Estimates, from a fitted model

For each compound: ML-estimated average volume per atom [Å³]; ML-estimated hardness [GPa]; ML-estimated bulk modulus [gigapascals]; ML-estimated melting point [K]; ML-estimated highest phonon frequency [THz]
In5NO10 is 12.33, 5.5, 150, 1562, 32.1
europium rhodium phosphide Eu2Rh5P4 is 16.38, 6.7, 120, 1649, 12.2
sodium magnesium aluminum arsenide Na6Mg3AlAs5 is 23.6, 3.05, 36, 1204, 10.7
Pnma TbSO4Br is 17.18, 2.46, 50, 1207, 36.3
RbNbTe3 is 33.5, 1.23, 25, 1138, 7.11
B4H4Br is 12.07, 1.77, 14, 496, 88.3
KBeB3O6 is 11.40, 6.9, 40, 1164, 46.9
copper europium neodymium selenide CuEuNdSe3 is 24.8, 1.98, 50, 1468, 5.69
thulium lutetium zirconium nitride Tm2Lu2Zr3N8 is 13.19, 17.6, 180, 2642, 20.3
F3Ge2I3K2O6 is 19.47, 1.88, 25, 732, 25.3
erbium beryllium titanium oxide Er2Be2TiO7 (P-42_1m) is 10.79, 11.4, 160, 1935, 27.5
Cr5Ga3 intermetallic is 13.29, 4.79, 140, 1417, 8.51
Ag2GeHgTe4 is 30.8, 1.20, 42, 847, 6.71
cerium cadmium germanide Ce6Cd23Ge is 24.0, 1.79, 59, 1127, 4.98
Hf6Li5AsN2O2 is 13.26, 7.8, 130, 1949, 19.8
zinc iron cobalt silicide ZnFe5Co2Si2 is 11.46, 6.5, 190, 1461, 11.1
I5NbO16Sr is 15.68, 2.83, 33, 840, 26.2
IO2SbSr is 22.4, 2.01, 39, 1203, 18.0
As3H4O6S2Se2 is 15.15, 1.41, 18, 467, 56.9
tantalum silicide Ta6Si5 is 15.27, 16.1, 220, 2574, 14.4
H5RuC2O3 is 10.18, 2.09, 15, 455, 95.5
I4/mmm Br2CeLiO2Zn is 18.80, 2.88, 45, 1276, 18.2
tantalum cesium sulfide Ta3CsS6 is 23.9, 4.01, 41, 1700, 13.1
AsCl6Hg2IMn3 is 25.9, 1.10, 27, 750, 9.93